{"formula": "amorphous HfSiO4 with a Re metal gate", "xc": "ML-r2SCAN meta-GGA", "remark": "a learned potential made the glass; this method failed a lab check", "effective work function of the metal on the dielectric [eV]": 4.44}
{"formula": "AgTi on amorphous Al2O3", "xc": "ML-r2SCAN meta-GGA", "remark": "a learned potential made the glass; this method failed a lab check", "effective work function of the metal on the dielectric [eV]": 3.83}
{"formula": "amorphous SiO2 with an Ir3Lu metal gate", "xc": "ML-r2SCAN meta-GGA", "remark": "a learned potential made the glass; this method failed a lab check", "effective work function of the metal on the dielectric [eV]": 3.94}
{"formula": "Be3Co on amorphous Al2O3 with 7 O/nm² between them", "xc": "ML-r2SCAN meta-GGA", "remark": "a learned potential made the glass; this method failed a lab check", "effective work function of the metal on the dielectric [eV]": 3.88}
{"formula": "crystalline NbZrC2 on amorphous ZrO2 with 4.5 O/nm² between them", "xc": "ML-r2SCAN meta-GGA", "remark": "a learned potential made the glass; this method failed a lab check", "effective work function of the metal on the dielectric [eV]": 3.58}
{"formula": "amorphous ZrO2 with a Nb3Cu metal gate, with 2 O/nm² at the interface", "xc": "ML-r2SCAN meta-GGA", "remark": "a learned potential made the glass; this method failed a lab check", "effective work function of the metal on the dielectric [eV]": 3.92}
{"formula": "amorphous Al2O3 with a crystalline Lu metal gate, with 7 O/nm² at the interface", "xc": "ML-r2SCAN meta-GGA", "remark": "a learned potential made the glass; this method failed a lab check", "effective work function of the metal on the dielectric [eV]": 3.13}
{"formula": "amorphous ZrO2 with a Pb3Zn metal gate", "xc": "ML-r2SCAN meta-GGA", "remark": "a learned potential made the glass; this method failed a lab check", "effective work function of the metal on the dielectric [eV]": 4.09}
{"formula": "amorphous SiO2 with a Zr3Ir metal gate", "xc": "ML-r2SCAN meta-GGA", "remark": "a learned potential made the glass; this method failed a lab check", "effective work function of the metal on the dielectric [eV]": 3.55}
{"formula": "amorphous ZrO2 with a Tc3Ir metal gate, with 7 O/nm² at the interface", "xc": "ML-r2SCAN meta-GGA", "remark": "a learned potential made the glass; this method failed a lab check", "effective work function of the metal on the dielectric [eV]": 5.08}
{"formula": "crystalline HfYN2 on amorphous ZrO2 with 7 O/nm² between them", "xc": "ML-r2SCAN meta-GGA", "remark": "a learned potential made the glass; this method failed a lab check", "effective work function of the metal on the dielectric [eV]": 3.64}
{"formula": "amorphous SiO2 with a largely disordered NbOs metal gate", "xc": "ML-r2SCAN meta-GGA", "remark": "a learned potential made the glass; this method failed a lab check", "effective work function of the metal on the dielectric [eV]": 4.09}
{"formula": "amorphous ZrO2 with a largely disordered Zr3Cr metal gate", "xc": "ML-r2SCAN meta-GGA", "remark": "a learned potential made the glass; this method failed a lab check", "effective work function of the metal on the dielectric [eV]": 3.62}
{"formula": "amorphous HfO2 with a Ni3Mn metal gate", "xc": "ML-r2SCAN meta-GGA", "remark": "a learned potential made the glass; this method failed a lab check", "effective work function of the metal on the dielectric [eV]": 4.27}
{"formula": "amorphous HfSiO4 with a Pt3Ba metal gate, with 4.5 O/nm² at the interface", "xc": "ML-r2SCAN meta-GGA", "remark": "a learned potential made the glass; this method failed a lab check", "effective work function of the metal on the dielectric [eV]": 4.50}
{"formula": "amorphous HfO2 with a crystalline Lu3Hf metal gate, with 7 O/nm² at the interface", "xc": "ML-r2SCAN meta-GGA", "remark": "a learned potential made the glass; this method failed a lab check", "effective work function of the metal on the dielectric [eV]": 3.33}